Crystal  Theory  Remark  n-type barrier height [eV]
NaCl(110) covered by NbTe2(20-1)  ML-r2SCAN+rVV10 with HSE06 band edges  this method failed a lab check  4.05
La2Pd2O5(111) covered by Pt(111)  ML-r2SCAN+rVV10 with HSE06 band edges  this method failed a lab check  1.37